# Machine-learning estimates for real and hypothetical materials (not calculations)

ML-DFT-r2SCAN run on RhCu₅Au₆(1 0 5) surface [Immm, no. 71] finished: surface energy σ = 1.2 J/m²